Rough figures, taken from calculations and perturbed at random.

In the approximate HSE description of a pair made of substitutional boron on the silicon site and substitutional beryllium on the silicon site in 4H-silicon carbide (P6$_3$mc), the transition level above valence band (0/-1) is about -0.38 eV.
The approximate r²SCAN result for the transition level above valence band (0/-1) of a pair made of substitutional tantalum on the hafnium site and substitutional yttrium on the zirconium site in HfZrO$_4$ (HZO) (Pc, atomically ordered alloy) is 3.76 eV.
Within the approximate HSE approximation, the transition level above valence band (+4/+3) for N on O's site next to Ta on Hf's site in HfZrO4 (Pc, an ordered alloy) takes the value about 1.8 eV.
In the approximate PBE0 description of a pair made of a nitrogen monovacancy and a hydrogen interstitial in h-boron nitride, the transition level above valence band (0/-1) is about 5.46 eV.
Modelling a pair made of substitutional lithium on the beryllium site and substitutional lithium on the beryllium site in wurtzite beryllia with approximate PBE0, one finds that the transition level above valence band (-1/-2) is about 2.57 eV.
The approximate r²SCAN result for the transition level above valence band (+1/0) of an oxygen divacancy in monoclinic hafnia (P2$_1$/c) is 3.6 eV.
Density functional theory with approximate HSE puts the transition level above valence band (0/-1) for a pair made of substitutional fluorine on the oxygen site and an oxygen monovacancy in bixbyite scandia at 5.36 eV.
For the transition level above valence band (+1/-1) for Si on Ga's site next to a vacancy of In in InGaZnO4 (P2/m, an ordered alloy) (remark: Si_Ga–v_In(+1) can rearrange into a lower defect; the host may rearrange around Si_Ga–v_In(+1); Si_Ga–v_In can rearrange into a lower defect), the approximate r²SCAN value is -0.23 eV.
For a pair made of substitutional germanium on the lanthanum site and substitutional nitrogen on the oxygen site in A-type lanthana (remark: Ge_La–N_O(+5) may not be converged), we find the approximate HSE transition level above valence band (+5/+3) to be about 1.26 eV.
Within the approximate HSE approximation, the transition level above valence band (-1/-3) for a pair made of substitutional magnesium on the hafnium site and a hydrogen interstitial in HfZrO$_4$ (HZO) (Pc, atomically ordered alloy) takes the value about 4.2 eV.
The predicted transition level above valence band (0/-1) for a pair made of substitutional germanium on the zirconium site and substitutional lanthanum on the zirconium site in monoclinic zirconium dioxide (P2$_1$/c), using approximate PBE0, is 1.66 eV.
Question: For a pair made of antisite silicon on the nitrogen sublattice and a nitrogen monovacancy in β-silicon nitride (P6$_3$/m), what is the transition level above valence band (+2/+1) in approximate PBE0? Answer: 2.77 eV.
In approximate HSE, the transition level above valence band (+1/0) associated with C on As's site next to Ga on As's site in zinc-blende GaAs (F-43m) is about 0.29 eV.
Estimated transition level above valence band (+2/0) for a pair made of substitutional silicon on the gallium site and substitutional tellurium on the phosphorus site in GaP (gallium(III) phosphide) (approximate HSE): 1.14 eV.
The transition level above valence band (+1/0) that approximate PBE0 assigns to a pair made of substitutional nitrogen on the oxygen site and a hydrogen interstitial in rutile stannic oxide (P4$_2$/mnm) is about 1.5 eV.
